Estimated by a model fitted to DFT

crystal	method	remark	work of separation [J/m²]
indium bismuthide (102) on a KTbS₂(101̄4) substrate	ML-estimated r2SCAN+rVV10	this method failed a lab check: work of separation	0.4
boron arsenide (111)A on a hafnium diselenide (0001) substrate	ML-estimated r2SCAN+rVV10	-	0.3
indium(101) on an indium arsenide (110) substrate	ML-estimated r2SCAN+rVV10	this method failed a lab check: work of separation	0.7
P63/mmc Os(0001) on Pnma TlAgTe(001)	ML-estimated r2SCAN+rVV10	this method failed a lab check: work of separation	2.1